Machine-learned estimates follow: all values approximate what the named method would give, and none is a calculation or measurement. Some random noise has been added.

Question: For YGe on Si(001) with a single Mn interstitial at the interface (remark: an idealized interface), what is the dopant segregation energy (best interface site relative to the semiconductor interior, negative if the interface is preferred) in ML-estimated r2SCAN? Answer: about -2.4 eV.
The short answer is that the ML-estimated r2SCAN relaxed work of separation (impurity left on the energetically preferred surface) for rutile-type ZnF2(100) coated with Ti(0001), with Zr at 6.8 atoms per nm² at the boundary (remark: not checked against measurements) is 2.23 J/m2.
The interfacial work of separation (both surfaces relaxed, impurity retained by the one that binds it more strongly) for Sn(100) on tetragonal zirconia-type ZrO2(001) with 3.5e14 atoms/cm² of Al where the two meet (remark: not checked against measurements), according to ML-estimated r2SCAN, is about 0.77 J/m2.
Based on ML-estimated HSE06, the neutral-state binding energy for a single Hf atom replacing Si with S at an interstitial site as its nearest neighbour in SiGe (F-43m) is estimated at about 1.6 eV.
The ML-estimated HSE06 result for the association energy (energy released on pairing, with all species neutral) of Se occupying one N site with an interstitial vanadium atom as its nearest neighbour in GaN (P63mc) is 0.3 eV.
If ML-estimated HSE06 is used for an extra C atom between lattice sites immediately neighbouring interstitial Ti in La2O3, the resulting binding energy (cost of moving the two defects far apart, all species neutral) is about 4.4 eV.
For an empty O lattice site immediately neighbouring P at a site normally held by Ga in Ga2O3 (C2/m), the pair binding strength (energy by which the neutral pair lies below its separate neutral constituents) expected from ML-estimated HSE06 is -0.29 eV.
[ML-estimated HSE06] The defect-defect binding energy for an extra Li atom between lattice sites adjacent to the Hf-on-Al substitution in AlAs (F-43m) (remark: all defects neutral) is about 0.6 eV.
Our ML-estimated HSE06 estimate of the pair binding energy (energy of the isolated neutral defects minus that of the neutral pair) for the nearest-neighbour pair of the Se-on-Si substitution and one Hf atom in an interstitial position in silicon is 1.01 eV.
Using ML-estimated r2SCAN, we find that the dopant segregation energy (best interface site relative to the semiconductor interior, negative if the interface is preferred) for a substitutional P atom at the junction of Re (hcp) and SiGe(001) (remark: an idealized interface) is -1.4 eV.
In ML-estimated HSE06, the pair binding energy associated with an extra Ti atom between lattice sites and interstitial vanadium in adjacent positions in the Ge lattice (remark: all defects neutral) is 1.4 eV.
Estimated complex binding energy (sum of the two neutral formation energies minus that of the neutral pair) for a single Hf interstitial next to substitutional Br on the Si site in SiGe, ordered as zinc blende (the real alloy is random) (ML-estimated HSE06): 2.7 eV.
The pair binding energy for the nearest-neighbour configuration of one W atom in place of a host Ti atom and F on the O sublattice in rutile TiO2 (remark: all defects neutral), according to ML-estimated HSE06, is 2.25 eV.
If ML-estimated HSE06 is used for a single Pd atom replacing Mo as a nearest neighbour of the Hf adatom in monolayer MoSe2, the resulting binding energy (drop in energy from two distant neutral defects to one neutral pair) is 3.15 eV.
At the ML-estimated HSE06 level, the total association energy (energy released when the vacancy and all dopants come together, all species neutral) for the dopant-decorated vacancy BeInV in Ge is 2.1 eV.
